Surrogate-model predictions

formula; theory; remark; work of separation [J/m²]
orthorhombic Ag3Sn(100)/rhombohedral Ba3Nb2O8(0001); ML-estimated r2SCAN+rVV10; this method failed a lab check: work of separation; 0.5